# Output of a DFT surrogate for real and hypothetical materials

Calculations on the neutral Si vacancy in Si2B2Sb5Mo5Rh2 (#140) (Si-rich growth conditions) with ML-DFT (r2SCAN) yield a formation energy of 1.9 eV. With ML-DFT (r2SCAN), we obtain for a neutral S vacancy in MgSb2Se2S2 (C2/m) (S-rich) a formation energy of 2.0 eV. With ML-DFT (r2SCAN), we obtain for a neutral Sc vacancy in Cs11Sc13N2S23 (Pm) (Sc-rich) a formation energy of 3.9 eV. With ML-DFT (r2SCAN), we obtain for the neutral O vacancy in PbPdAsO4 (#2) (O-rich growth conditions) a formation energy of 2.1 eV. With ML-r²SCAN+rVV10, we obtain for the neutral O vacancy in InSiO3 (#162) (O-rich growth conditions) a formation energy of 5.5 eV. Calculations on the neutral Cu vacancy in Sc2Mg2Cu2AuZn (#115) (Cu-rich growth conditions) with ML-DFT (r2SCAN) yield a formation energy of 0.7 eV. Calculations on the neutral W vacancy in WSiS4 (#35) (W-rich growth conditions) with ML-r²SCAN+rVV10 yield a formation energy of 6.1 eV. Calculations on the neutral Se vacancy in Hf4TiP2Se5 (#14) (Se-rich growth conditions) with ML-DFT (r2SCAN) yield a formation energy of 3.9 eV. Calculations on a neutral Zr vacancy in HfZr3Ti3VSe2 (Pnma) (Zr-rich) with ML-DFT (r2SCAN) yield a formation energy of 2.4 eV. Calculations on a neutral Rh vacancy in Dy4RhGa12 (Im-3m) (Rh-rich) with ML-DFT (r2SCAN) yield a formation energy of 3.0 eV. With ML-r²SCAN+rVV10, we obtain for the neutral Ni vacancy in NiScTe3 (#11) (Ni-rich growth conditions) a formation energy of 0.8 eV. With ML-DFT (r2SCAN), we obtain for a neutral P vacancy in Co3Be2P2 (F-43m) (P-rich) a formation energy of 2.6 eV. With ML-DFT (r2SCAN), we obtain for the neutral Se vacancy in Ca15PoSe14 (#164) (Se-rich growth conditions) a formation energy of 5.1 eV. Calculations on a neutral Cu vacancy in BaCu2O4 (Fmmm) (Cu-rich) with ML-DFT (r2SCAN) yield a formation energy of 3.8 eV. With ML-DFT (r2SCAN), we obtain for a neutral C vacancy in V2GaC (P63/mmc) (C-rich) a formation energy of 2.5 eV. With ML-r²SCAN+rVV10, we obtain for the neutral O vacancy in SnO (tin monoxide) (#57) (O-rich growth conditions) a formation energy of 4.3 eV. With ML-r²SCAN+U, we obtain for a neutral O vacancy in NaCaBa4Cr4Si5O20(AsO4) (I-4c2) (O-rich) a formation energy of 2.9 eV. Calculations on a neutral N vacancy in Sm3Cr6Co3N7 (Immm) (N-rich) with ML-DFT (r2SCAN) yield a formation energy of 2.2 eV. With ML-DFT (r2SCAN), we obtain for a neutral Mn vacancy in Mg4MnO5 (I4/m) (Mn-rich) a formation energy of 2.4 eV. Calculations on the neutral Se vacancy in CaZn7Se8 (#216) (Se-rich growth conditions) with ML-DFT (r2SCAN) yield a formation energy of 3.7 eV. Calculations on a neutral Te vacancy in SrTe2 (Pa-3) (Te-rich) with ML-r²SCAN+rVV10 yield a formation energy of 1.1 eV. Calculations on the neutral Te vacancy in PtTe2 (platinum ditelluride) (#205) (Te-rich growth conditions) with ML-DFT (r2SCAN) yield a formation energy of 1.6 eV. Calculations on the neutral Fe vacancy in TiFe3 (#139) (Fe-rich growth conditions) with ML-DFT (r2SCAN) yield a formation energy of 1.9 eV. With ML-DFT (r2SCAN), we obtain for a neutral N vacancy in RbB4CN3 (Cm) (N-rich) a formation energy of 7.2 eV. With ML-r²SCAN+rVV10, we obtain for the neutral Hg vacancy in ordered Hg0.5Zn0.5S (#160) (Hg-rich growth conditions) a formation energy of 1.9 eV. With ML-DFT (r2SCAN), we obtain for the neutral Bi vacancy in Bi16O23 (#1) (Bi-rich growth conditions) a formation energy of 2.0 eV. With ML-DFT (r2SCAN), we obtain for the neutral Cu vacancy in Cu2O (cuprous oxide) (#63) (Cu-rich growth conditions) a formation energy of 0.3 eV. With ML-DFT (r2SCAN), we obtain for the neutral Ca vacancy in CaSn (#63) (Ca-rich growth conditions) a formation energy of 2.1 eV. Calculations on the neutral O vacancy in MnCl2·H2O (#62) (O-rich growth conditions) with ML-r²SCAN+U+rVV10 yield a formation energy of 3.9 eV. With ML-DFT-PBEsol, we obtain for the neutral N vacancy in Hf8In4N5 (#164) (N-rich growth conditions) a formation energy of 3.7 eV. Calculations on a neutral Sc vacancy in Sc9Co4Tb2Si (P4/mmm) (Sc-rich) with ML-DFT (r2SCAN) yield a formation energy of 1.0 eV. With ML-r²SCAN+rVV10, we obtain for a neutral Ag vacancy in AgBiSnTe3 (R3m) (Ag-rich) a formation energy of 0.1 eV.